Estimates, from a fitted model

Table. ML-estimated volume per atom [Å³].
LaCo2.25Ni0.75B2 (P6/mmm) is 12.32
As14Cu11Li6Sb3 is 17.96
Ba2CuEu2O8Ru is 14.15
As2MoO6 is 13.77
hafnium bromide (Hf3Br7) is 26.7
Fe2SnGe2 is 15.41
SnICl (Pnma) is 31.6
Cl4CsH11O6Sm16 is 18.07
BH8C5O2F3 is 9.39
C8MoNa4O10S6 is 17.69
ClNdSe4Tb2 is 24.5
Li2SnCuS4 is 20.5
Ge0.95Te0.05O2 is 12.27
F4H6O5Ti2 is 10.06
LuP2H3O8 is 10.97
CaHoNaO6Te is 12.72
GaNd4O9Sb is 15.17
GaTlSiO4 is 15.28
cesium strontium tantalum oxide (Cs2SrTa4O12) is 15.37
Eu3Ge2S8Tl2 is 25.9
O8P2RbTbZn is 14.68
SrMnSn2 is 26.9
CeRhSi0.04Ge2.96 (I4mm) is 19.29
F8Fe2H4O2Sr (C2/c) is 11.08